ML estimates for known or invented materials (not simulated directly):

| Compound | Space group | Theory | Predicted band gap [eV] |
|---|---|---|---|
| CoNbB4 | P6/mmm | ML-DFT (r2SCAN) | 0.00 |
| Sn24Mg5Sb16 | Pma2 | ML-DFT (LDA) | 0.00 |
| Na2SnGeBr6 | P21 | ML-r2SCAN+rVV10 | 2.67 |
| Zr4V5O12 | I4/mmm | ML-DFT (r2SCAN) | 0.00 |
| Cu4Fe4Cr2YLaO16 | C2/c | ML-r2SCAN+U | 1.08 |
| CuBa2SbO6 | Fm-3m | ML-DFT (r2SCAN) | 0.40 |
| PdNi6Mg5Li3O18 | P3m1 | ML-DFT (r2SCAN) | 0.00 |
| HfTiO2S2 | P21 | ML-r2SCAN+rVV10 | 1.57 |
| RhTa2Ti3 | Cmmm | ML-DFT (r2SCAN) | 0.00 |
| Ca5Co10Si2Sn3Ge5 | I4mm | ML-DFT (r2SCAN) | 0.00 |
| MnSiO3 (manganese metasilicate) | Pbcn | ML-r2SCAN+U | 3.24 |
| CaNaRb2Cl5 | Cmcm | ML-r2SCAN+rVV10 | 5.57 |